* glassy (TiO2)0.699(Nb2O5)0.205(SiO2)0.096: ML-r2SCAN (remark: a learned potential made the glass) ε(0) 24.6
* glassy (TiO2)0.471(SiO2)0.353(Nb2O5)0.176: ML-r2SCAN (remark: a learned potential made the glass) ε(0) 14.8
* glassy Ge42Te10Se48 (at.%): ML-r2SCAN (remark: a learned potential made the glass) ε(0) 16.2
* glassy Ge40Sb14Te16S30 (at.%): ML-r2SCAN (remark: a learned potential made the glass) ε(0) 24.6
* glassy Ge18As58Se24 (at.%): ML-r2SCAN (remark: a learned potential made the glass) ε(0) 14.4
* glassy (ZrO2)0.57(HfO2)0.215(Al2O3)0.075(BaO)0.14: ML-r2SCAN (remark: a learned potential made the glass) ε(0) 18.7
* glassy (Ga2O3)0.399(GeO2)0.476(MgO)0.126: ML-r2SCAN (remark: a learned potential made the glass) ε(0) 10.1
* amorphous La61H29Hf10 oxide: ML-r2SCAN (remark: a learned potential made the glass) ε(0) 22.6